Surrogate-model predictions

Formula; Method; Remark; Work of separation [J m-2]
Th (100) [Fm-3m] on a WN (10-10) [P-6m2] substrate; surrogate r2SCAN+rVV10; -; 3.06
Ti3Se4 (10-10) [P6_3/m] on a SiO2 (100) [P4_12_12] substrate; surrogate r2SCAN+rVV10; this method failed a lab check: work of separation; 1.74